ML-r2SCAN predicts that K4Nb2SeO6 (P-1) has a m_h of 8 mₑ.
ML-r2SCAN gives InSbAs (P21/c) a m_h of 0.3 mₑ.
ML-r²SCAN+rVV10 predicts that Bi3GaTe6 (R3m) has a m_h of 0.4 mₑ.
ML-r²SCAN+U predicts that BaSr2VF8 (P2/m) has a m_h of 30 mₑ.
ML-r2SCAN gives RbNaUTl6O7 (P4/mmm) a m_h of 1.0 mₑ.
ML-r²SCAN+rVV10 gives Cs2YPuSe4 (P2/m) a m_h of 1.1 mₑ.
ML-r2SCAN gives RbDy3Y2O4F8 (Cmmm) a m_h of 2.6 mₑ.
ML-r2SCAN predicts that Rb2Ba6Zr3Ag6S16 (P42/ncm) has a m_h of 0.9 mₑ.
ML-r²SCAN+rVV10 gives Si40H24Se2 (P-1) a m_h of 1.0 mₑ.
ML-r2SCAN predicts that Sr7Sn(BO3)6 (C2) has a m_h of 15 mₑ.
ML-r2SCAN predicts that GeS2 (I-42d) has a m_h of 1.3 mₑ.
ML-r²SCAN+rVV10 gives C11H14AuCl4NOS (P-1) a m_h of 7 mₑ.